To the reader: each result here is what a machine-learned model estimates the named functional would give, not a calculation or measurement. Some random noise has been added.

System: Nb on Ge's site next to interstitial Zr in zinc-blende SiGe (F-43m, an ordered alloy); functional: estimated HSE06; binding energy (positive if bound) for neutral pair from neutral constituents: 1.6 eV.
Turning to interstitial Li next to interstitial Mn in h-BN (P63/mmc), the estimated HSE06 binding energy Eb for neutral pair from neutral constituents (energy cost of separating the pair) amounts to 1.8 eV.
Property: relaxed separation energy per unit area; system: the Ir(111)/B-terminated aluminium diboride-structured VB2(0001) interface after the addition of 11.1 Cl atoms per square nanometre (remark: this method has passed no lab check, and failed one on pairs that react); estimated r2SCAN+rVV10 value: 1.1 J m⁻².
In the estimated r2SCAN description of an interface holding Ti at a coverage of 0.82 ML between Pd(111) and ZrO2(110) (polar orthorhombic hafnia type) (remark: not checked against measurements), the relaxed interfacial work of separation is 1.8 J m⁻².
Within estimated r2SCAN+rVV10, the relaxed work of separation (cost per unit area of detaching the film, with the impurity on the more favourable face) for V(110) on TiO2(100) (rutile type) with a sheet density of 3.7e14 Zr atoms per cm² trapped beneath the film (remark: this method failed a lab check: a work of adhesion's change between two substrates) comes to 3.0 J m⁻².
Density functional theory with estimated r2SCAN puts the solute segregation energy (energy with the dopant at its preferred interface site less that with it in the semiconductor) for the C interstitial where Sc meets Ge(001) (remark: an idealized interface) at -3.0 eV.
The entry for Al on Ge's site next to Ni on Ge's site in diamond-cubic Ge (Fd-3m) records the estimated HSE06 complex binding energy (energy released on pairing) for neutral defects as -0.13 eV.
Here the binding energy (positive if they attract) (between neutral defects) for a cadmium–palladium defect pair (Cd(B)–Pd(i)) in h-BN is given by estimated HSE06 as 5.01 eV.
The estimated r2SCAN result for the segregation energy per atom (most stable interface position minus a position inside the semiconductor) of an extra Ti atom between lattice sites at an interface site in the Al2Mg2O5/Si(001) stack (remark: an idealized interface; a learned potential made the glass) is -1.2 eV.
As for substitutional platinum paired with a tantalum interstitial in diamond cubic Si (Fd-3m), the E_bind (positive means attraction) for neutral defects with estimated HSE06 comes out at 1.88 eV.
With exchange and correlation described by estimated HSE06, the trap binding energy (last interstitial only, all species neutral, positive if trapped) for the defect in diamond cubic silicon made by adding a single S interstitial to a dopant-vacancy complex of composition Se4V is 0.9 eV.
For Mg at a site normally held by Si at the interface of NbCr2 on Si(111) (remark: an idealized interface), we find the estimated r2SCAN interfacial segregation energy (energy at the preferred interface site, taking the semiconductor interior as zero) to be about -3.2 eV.
At the estimated HSE06 level, the binding energy (positive means attraction) for neutral pair from neutral constituents for Se on As's site next to interstitial Ta in zinc-blende AlAs (F-43m) is 0.2 eV.
For the work of separation (relaxed, with the impurity staying on whichever surface gives the lower energy) for Rh(001) in contact with fluorite-structured ThO2(111) across an interface containing 12.0 atoms of H per square nanometre (remark: this method failed a lab check: a work of adhesion's change between two substrates), the estimated r2SCAN+rVV10 value is 0.8 J m⁻².
